Provenance: each value below was estimated by a machine-learned model emulating the named method, and none was calculated or measured. Some random noise has been added.

ML-predicted HSE06 predicts the defect-pair binding energy (all species neutral, positive for attraction) for the nearest-neighbour pair of a vacant O site and substitutional Zr on the Ce site in CeO2 to be about 0.57 eV.
Result for one Cr atom in place of a host Zn atom with the C_i defect as its nearest neighbour in ZnS (remark: all defects neutral), ML-predicted HSE06 level, binding energy: 4.1 eV.
ML-predicted HSE06 predicts the neutral complex binding energy for the product of interstitial Cr falling into the Si vacancy in 3C-SiC to be 8.7 eV.
The value we adopt for the ML-predicted HSE06 neutral complex binding energy of a vacant Si site immediately neighbouring a single Na atom replacing Si in SiC (F-43m) is 2.55 eV.
The ML-predicted HSE06 data give the binding energy (cost of moving the two defects far apart, all species neutral) for the O_S substitutional defect and the Cl-on-S substitution on neighbouring sites in bulk 2H-WS2 as 0.63 eV.
Applied to AlAs containing the vanadium interstitial and Cl on the As sublattice as nearest neighbours, ML-predicted HSE06 gives the neutral complex binding energy as about 0.8 eV.
Entry for C occupying one O site immediately neighbouring C at an interstitial site in CeO2 (remark: all defects neutral): ML-predicted HSE06 binding energy = 3.3 eV.
Within ML-predicted HSE06, the pair binding energy (energy of the isolated neutral defects minus that of the neutral pair) for a single Pd atom replacing Si and the O vacancy on neighbouring sites in Si2N2O (Cmc21) comes to about 4.6 eV.
Within ML-predicted HSE06, the pairing energy (isolated neutral defects minus neutral pair, positive if bound) for substitutional Na on the Ge site and Cl occupying one O site side by side in rutile GeO2 comes to 4.7 eV.
Going by ML-predicted HSE06, the binding energy (drop in energy from two distant neutral defects to one neutral pair) for the nearest-neighbour configuration of Si substituting for Cd and the Cd monovacancy in CdTe should be about 1.8 eV.
This section concerns the Cr-on-Al substitution immediately neighbouring interstitial Zr in Al2O3 (C2/m), whose neutral binding energy (referenced to the two isolated neutral defects, positive if pairing is favoured) in ML-predicted HSE06 is 3.91 eV.
Here the neutral complex binding energy for a single W interstitial and one Zr atom in an interstitial position side by side in zinc-blende ZnTe is given by ML-predicted HSE06 as 1.2 eV.
